Compound  Symmetry  Theory  ion-clamped dielectric constant
Be7Ga7Te9MoAs8  P-1  ML-HSE  9.9
Tl2CuVSe4  P63/m  ML-HSE  8.3